Machine-learning estimates, not calculations

| Compound | Space group | System | Method | Migration barrier [eV] |
|---|---|---|---|---|
| C1 Si1 | F4̄3m | interstitial P diffusion, 3C, q=+5 | estimated r²SCAN | 4.04 |